Surrogate-model predictions

{"compound": "Pb(001) on MoB(112) (α-MoB structure)", "method": "ML-estimated r²SCAN+rVV10", "remark": "this method has passed no lab check, and failed one on pairs that react", "reversible work per unit area to separate the interface into two free surfaces [J m⁻²]": 1.71}